Crystal	Symmetry	Method	Remark	Result
SiO2 (10-10) (P3_221) with a LaNi2 (100) (Fd-3m) overlayer	-	ML-r2SCAN+rVV10 with HSE06 band edges	this method failed a lab check	electron barrier 2.78 eV
melt-quenched amorphous Ti0.41Zr0.41La0.18Ox	-	ML-DFT-r2SCAN	a learned potential made the glass	static dielectric constant 25.6
NiGa/c-BN (110) Schottky contact	-	ML-r2SCAN with HSE06 band edges	this method failed a lab check	electron barrier 2.71 eV
Al3Cd5Pr2	No. 115	ML-DFT-r2SCAN	-	formation energy -0.33 eV/atom